# Properties predicted by machine learning for known or invented materials (not first-principles results)

ML-r²SCAN run on Ga4SnPtN2 (space group P-6m2) finished: colour CIELAB (L*) = 78.1